Compound	Space group	Case	Theory	Work function [eV]
CeCu6Si2HRu	P2/m	(001) surface	ML-r²SCAN	3.70